These calculated values have been blurred a little, so none is exact.

We consider LiAlGe(110) deposited on ferroelectric orthorhombic ZrO2(110), for which the approximate r²SCAN+rVV10 with HSE06 band edges ΔEc (film relative to the substrate) is about -1.03 eV.
Evaluating the ΔEc (film relative to the substrate) for CaSnF6(01-12) deposited on CaP(10-10) with approximate r²SCAN+rVV10 with HSE06 band edges gives 0.1 eV.
With exchange and correlation described by approximate r²SCAN+rVV10 with HSE06 band edges, the ΔEc (film relative to the substrate) for YCrO3(100) deposited on SiC(110) (F-43m) is 0.8 eV.
The ΔEc (film relative to the substrate) for Si(100) deposited on ThS2(100), according to approximate r²SCAN+rVV10 with HSE06 band edges, is 0.86 eV.
When MnTe(0001) deposited on BaSe3(100) is treated with approximate r²SCAN+rVV10 with HSE06 band edges, the ΔEc (film relative to the substrate) is 0.82 eV.
Turning to Ta2O5(100) deposited on MgPdF6(01-12), the approximate r²SCAN+rVV10 with HSE06 band edges ΔEc (film relative to the substrate) amounts to about 2.54 eV.
Question: For MoSe2(0001) deposited on Tb2O2Te(101) (remark: 4f levels left out), what is the ΔEc (film relative to the substrate) in approximate r²SCAN+rVV10 with HSE06 band edges? Answer: about -1.3 eV.
Estimated ΔEc (film relative to the substrate) for NaI(100) deposited on Y6WO12(11-20) (approximate r²SCAN+rVV10 with HSE06 band edges): 0.49 eV.
At the approximate r²SCAN+rVV10 with HSE06 band edges level, the ΔEc (film relative to the substrate) for Pm-3m SrTiO3(100) on R-3m CdCl2(0001) is about 2.27 eV.
The predicted ΔEc (film relative to the substrate) for K2PdCl6(100) deposited on CaSc2O4(001), using approximate r²SCAN+rVV10 with HSE06 band edges, is -3.87 eV.
Approximate r²SCAN+rVV10 with HSE06 band edges ΔEc (film relative to the substrate) for ZrSe3(001) deposited on cubic LaAlO3(110): -2.1 eV.
For the ΔEc (film relative to the substrate) for cubic La2O3(110) deposited on AlInP2(112) [zincblende (110)], the approximate r²SCAN+rVV10 with HSE06 band edges value is about 0.89 eV.
With the approximate r²SCAN+rVV10 with HSE06 band edges functional, the ΔEc (film relative to the substrate) for P42/mnm FeGa3(101) on P-4m2 InGaSb2(112) [zincblende (110)] works out to about 0.83 eV.
The ΔEc (film relative to the substrate) for GeS(100) deposited on NiBr2(0001), according to approximate r²SCAN+rVV10 with HSE06 band edges, is 0.5 eV.
At the approximate r²SCAN+rVV10 with HSE06 band edges level, the ΔEc (film relative to the substrate) for In4Sn3O12(001) deposited on As2Te3(001) is -1.04 eV.
The ΔEc (film relative to the substrate) that approximate r²SCAN+rVV10 with HSE06 band edges assigns to RbH(100) deposited on KAs(001) is 0.73 eV.
